Values estimated by a neural network (not first-principles results):

Ga16Ru7Hf6 (space group P3, trigonal) was studied in ML-r2SCAN meta-GGA, where its plasma energy ħω_p equals 2.04 eV.
Within ML-r²SCAN+rVV10 with HSE06 band edges, monolayer ZrNCl on ZrC(100) (remark: this method failed a lab check) is found to have an n-type Schottky barrier of 0.05 eV.
Au12Pd18Sc2Y3Ca25 (space group Cmmm, orthorhombic) was studied in ML-r2SCAN meta-GGA, where its shear modulus equals 24.0 GPa.
the Ni3B(010) (Pnma)/Si3Ge(112) (P-4m2) [diamond structure (110)] contact was studied in ML-r²SCAN+rVV10 with HSE06 band edges (remark: this method failed a lab check), where its n-type Schottky barrier equals 0.49 eV.
GeCrPa2O8 (space group Cmmm, orthorhombic) was studied in ML-HSE06 hybrid DFT, where its predicted E_g equals 1.92 eV.
Within an ML model of the study of a defect (r²SCAN, against HSE06's band edges), an interstitial Cu atom (Cu_{i}) in GaTaO4 (gallium tantalate) (space group P2/c, monoclinic) (remark: further charges may be stable) is found to have an E_f(defect) at E_F = (E_V + E_C)/2 for the most favorable chemical potentials of 2.17 eV.
The (001) surface of InOF (indium oxyfluoride) (space group P4/nmm, tetragonal) (from the bulk band edges) was studied in ML-r2SCAN meta-GGA, where its ionization energy equals 8.39 eV.
a Ca0.5Pb0.5Zr0.75Sn0.25O3/KTaO3 heterostructure (substrate: BaSnO3(001)) was studied in an ML model of a dielectric-dependent hybrid + SOC (remark: this method failed a lab check), where its valence band offset ΔE_v (positive if lower in KTaO3) equals 0.69 eV.